* Hf3N2H (10-12) [P-3m1]: an ML model of the study of adsorption in HSE06+D4 (starting from r2SCAN's structures) adsorption energy of OH by HSE06+D4 -2.15 eV
* LaPtO (001) [Pnma]: ML-RPBE adsorption energy of H by RPBE -0.38 eV